Neither calculated nor measured, every value below is a machine-learned model's estimate of what the named method would find. Some random noise has been added.

Estimated best-site segregation energy (interface minus semiconductor interior) for the B-on-Si substitution at the Ni3B (relaxed from COD 8102955)/Si(110) interface (remark: an idealized interface) (estimated r²SCAN): -0.71 eV.
According to estimated r²SCAN, the dopant segregation energy (best interface site relative to the semiconductor interior, negative if the interface is preferred) for substitutional Mg on the Si site at an interface site in the YGe (CrB type)/SiGe(001) stack (remark: an idealized interface) equals about -0.92 eV.
The estimated HSE number for the binding energy (positive if they attract) (between neutral defects) of Cl substituting for O complexed with Pd substituting for Sc in cubic Sc2O3 is 2.1 eV.
In the estimated HSE description of the Mn_i-Bi_F associate in calcium difluoride (Fm-3m, no. 225), the binding energy (positive if they attract) (between neutral defects) is 4.2 eV.
Here the E_b for neutral defects (positive if bound) for C_Y–Hf_i in cubic Y2O3 is given by estimated HSE as 6.5 eV.
This section concerns the interface between Sc(0001) and Si2N2O(110) (sinoite type) containing a sheet density of 8.9e14 O atoms per cm² (remark: not checked against measurements), whose relaxed separation energy per unit area in estimated r²SCAN is about 2.0 J m-2.
Q: What is the estimated r2SCAN+rVV10 relaxed film-substrate work of separation for W(110) on RhSi(001) (FeSi type) with 0.17 ML of S where the two meet (remark: this method has passed no lab check, and failed one on pairs that react)? A: 2.41 J m-2.
For a single N atom replacing Si at the buried interface of Re-covered Si(110) (remark: an idealized interface), the estimated r²SCAN dopant segregation energy (positive if the dopant prefers the semiconductor interior to every interface site) is -2.9 eV.
For the complex binding energy for neutral defects (energy released on pairing) for Ta on Si's site next to interstitial Ta in zinc-blende SiGe (F-43m, an ordered alloy), the estimated HSE value is 1.79 eV.
For Co at an interstitial site trapped by a vacancy decorated with four Be on adjacent substitutional sites in diamond cubic Si (Fd-3m), estimated HSE gives the capture energy (drop in energy on adding one neutral interstitial to the neutral cluster) as 1.52 eV.
The entry for the 1NN complex of one Ag atom adsorbed on the sheet with an extra Ti atom on the monolayer in monolayer WS2 records the estimated HSE defect-pair binding energy (all species neutral, positive for attraction) as 2.29 eV.
